A machine-learned model estimated all of the following values to approximate the stated functional; they are not calculations or measurements. Some random noise has been added.

The surrogate r2SCAN result for the bulk-to-interface segregation energy of the W interstitial at the boundary between Si(110) and a film of Nb3Rh (remark: an idealized interface) is -2.65 eV.
Within the surrogate r2SCAN approximation, the bulk-to-interface transfer energy (dopant energy at the best interface site minus that in the semiconductor) for Se at a site normally held by Si at the interface between W (bcc) and Si(110) (remark: an idealized interface) takes the value about -1.7 eV.
Within surrogate r2SCAN, the bulk-to-interface transfer energy (dopant energy at the best interface site minus that in the semiconductor) for one Sn atom in place of a host Ge atom at the interface that Ge(110) forms with Mo3Ge (remark: an idealized interface) comes to -0.16 eV.
For a system consisting of one Mn atom in an interstitial position sitting between the TaB2 film and the Si(001) surface (remark: an idealized interface), the surrogate r2SCAN interfacial segregation energy is -3.16 eV.
Surrogate r2SCAN energy of segregation (dopant at the optimal interface site minus dopant in the semiconductor) for Sb occupying one Ge site sitting between the TaGe2 (CrSi2 type) film and the Ge(110) surface (remark: an idealized interface): -1.4 eV.
We report the surrogate r2SCAN segregation energy per dopant atom for the C interstitial at the buried interface of HfNi2Si2 (relaxed from COD 1539240)-covered Si(001) (remark: an idealized interface) as about -2.3 eV.
